Estimates, from a fitted model

For each compound: ML-estimated enthalpy of formation ΔH_f [eV/atom]; ML-estimated bulk modulus [GPa]; ML-estimated thermal conductivity [W/(cm K)]
Sn₃Sb₂Se₆ = -0.37 40.0 0.0062
PrIn₃O₆ [P2₁/m, No. 11] = -2.38 164 0.0396
LiNiF₃ = -2.61 83 0.0429
Ni₂As = -0.29 165 0.137
Sc₂Mo₅O₁₆ = -2.41 39.2 0.0368
Zn₃O₁.₈₉N₀.₀₆ = -1.22 114 0.0322
Lu6SO12 = -3.47 158 0.0301
Li13P4N10I3 = -1.00 60 0.0267